Calculated results with some random noise added

cubic C (space group Fd$\bar{3}$m), tin substitutional paired with a tin substitutional / approximate HSE06 (remark: Sn_C–Sn_C(+2) may not be converged) / E$_b$ (energy released on pairing) for $\mathrm{Sn_{C}}^{×}$ + $\mathrm{Sn_{C}}^{×}$ + 2 h⁺ -> ($\mathrm{Sn_{C}}$-$\mathrm{Sn_{C}}$)$^{••}$: -1.22 eV